ZnCu2Ni2 (P4/mbm, No. 127) by ML-r2SCAN => maximum ρλ over the transport axes 12.5 ×10⁻¹⁶ Ω m²
Hf3Ir2Ge3 (I4/m) by ML-r2SCAN => maximum ρλ over the transport axes 27.7 ×10⁻¹⁶ Ω m²
SrLa2Rh (R3m, No. 160) by ML-r2SCAN => maximum ρλ over the transport axes 34.8 ×10⁻¹⁶ Ω m²
Ti3Ga7Cu7Mo2Pt8 (P2/c, No. 13) by ML-r2SCAN => maximum ρλ over the transport axes 61 ×10⁻¹⁶ Ω m²
Sc4Ni3Sb8 (P-4m2, No. 115) by ML-r²SCAN+rVV10 => maximum ρλ over the transport axes 49.3 ×10⁻¹⁶ Ω m²
Sr2Au5Fe5 (Pmmm, No. 47) by ML-r2SCAN => maximum ρλ over the transport axes 27.3 ×10⁻¹⁶ Ω m²
Ba2Ca2BiSbSn (I4mm, No. 107) by ML-r²SCAN+rVV10 => maximum ρλ over the transport axes 633 ×10⁻¹⁶ Ω m²
AgCu2Pd (Pmm2, No. 25) by ML-r2SCAN => maximum ρλ over the transport axes 11.4 ×10⁻¹⁶ Ω m²